Surrogate-model predictions for known or invented materials

With ML-r2SCAN with hybrid band edges, we obtain for Hf0.4Ti0.6O2/InGaAs2 (remark: a learned potential made the glass; this method failed a lab check) a CBO (Ti0.6Hf0.4O2 relative to InGaAs2) of 1.77 eV.
Calculations on Al0.6Sc0.4O1.5/WS2 monolayer with ML-r2SCAN with hybrid band edges (remark: a learned potential made the glass; this method failed a lab check) yield a CBO (Al0.6Sc0.4O1.5 relative to WS2) of 2.17 eV.
Calculations on amorphous Si0.9Mg0.1O1.9 on InSb with ML-r2SCAN with hybrid band edges (remark: a learned potential made the glass; this method failed a lab check) yield a CBO (Si0.9Mg0.1O1.9 relative to InSb) of 4.70 eV.
Calculations on SrGeO3/GaN with ML-r2SCAN with hybrid band edges (remark: a learned potential made the glass; this method failed a lab check) yield a CBO (SrGeO3 relative to GaN) of 1.34 eV.